| compound | symmetry | system | theory | ionization energy [eV] |
|---|---|---|---|---|
| CaKF<sub>3</sub> | Pnma | (100) facet, from the bulk band edges | ML-r2SCAN | 8.48 |
| Cs6Mg2Si4Pt3C10 | P1 | (010) surface, from the bulk band edges | ML-r2SCAN | 1.77 |
| BaCoW<sub>3</sub>N<sub>9</sub> | Pnma | (010) facet, from the bulk band edges | ML-HSE06 | 5.01 |
| In<sub>2</sub>Ge<sub>2</sub>S<sub>3</sub> | R3m | (0001) facet, from the bulk band edges | ML-HSE06 | 5.18 |